Surrogate-model predictions

ML-estimated HSE06 gives N on O's site next to a vacancy of Hf in HfO2 in Pca21 (remark: shallow levels aren't counted) a transition level above valence band (+3/0) of 2.13 eV.

ML-estimated r2SCAN gives silicon-vacancy-assisted migration of silicon-site rhenium in 3C-CSi in F-43m, no. 216 (q = +2) a migration barrier of 5.32 eV.